Q: What does ML-r2SCAN give for ordered Na0.5Li1.5Te in #12?
A: The effective mass of holes is 0.96 m₀.

Q: What does ML-HSE06 give for Bi2Mg6O9 in P-3?
A: The predicted band gap is 3.57 eV.

Q: What does ML-r2SCAN give for CaZn4S5 in #156?
A: The effective mass of holes is 1.59 m₀.

Q: What does ML-HSE06 + spin-orbit coupling give for the InP/ZnTe0.625Se0.375 heterojunction on GaAs0.75Sb0.25(001) (remark: this method failed a lab check)?
A: The CBM of ZnSe0.375Te0.625 relative to InP is 0.72 eV.

Task: estimate the ML-HSE06 + spin-orbit coupling result for the GaSb/Mg0.6875Hg0.3125Se heterojunction on InAs(001) (remark: this method failed a lab check).
Answer: CBM of Hg0.3125Mg0.6875Se relative to GaSb -0.42 eV

Task: estimate the ML-r2SCAN result for the Zr2Ni2Sn(100) surface in #127.
Answer: vacuum work function 3.70 eV

Q: What does ML-r2SCAN+rVV10 give for a-Al39.7Zr4.9O27.7N27.7 (remark: a learned potential made the glass)?
A: The elastic modulus (E) is 189 GPa.

Task: estimate the ML-r2SCAN result for a neutral O vacancy in Sr2GeO4 in Imma (O-rich).
Answer: E_form 4.54 eV

Q: What does ML-r2SCAN+rVV10 give for rhombohedral Ba2NF(10-14) on top of tetragonal MoO2(101) (remark: this method failed a lab check)?
A: The ideal work of separation (W_sep) is 1.90 J/m².

Q: What does ML-r2SCAN give for Mg4MnRh5 in #123?
A: The heat of formation is -0.48 eV atom⁻¹.

Q: What does ML-r2SCAN+rVV10 with HSE06 band edges give for P-4m2 Si3Ge(112) [diamond structure (110)] on Fd-3m Si(100), fit 4?
A: The VBM of Si3Ge relative to Si is 0.17 eV.

Task: estimate the ML-r2SCAN, quasi-harmonic to first order result for Ba2YMn3O7 in Pmmm.
Answer: αV/3 at 300 K (r2SCAN) 12.7 10⁻⁶/K